| crystal | symmetry | method | predicted band gap [eV] |
|---|---|---|---|
| ZnCdSi2S6 | Pca2_1 | ML-r2SCAN+rVV10 | 3.09 |